Estimated by a model fitted to DFT

Within estimated r²SCAN+rVV10, the hexagonal MgB2(10-10)/cubic Rb2PtCl6(111) interface (remark: this method failed a lab check: work of separation) is found to have a work of separation of 1.3 J/m².
the cubic Fe(111)/cubic NdSe(100) interface was studied in estimated r²SCAN+rVV10, where its work of separation equals 2.2 J/m².
Within estimated r²SCAN+rVV10, the tetragonal CdZnTe2(100) [zincblende (110)]/tetragonal Cu2CdSiTe4(001) interface is found to have a work of separation of 0.3 J/m².
Within estimated r²SCAN+rVV10, the CsCl-type NdCd(100)/orthorhombic ZrPtGe(100) interface is found to have a work of separation of 3.7 J/m².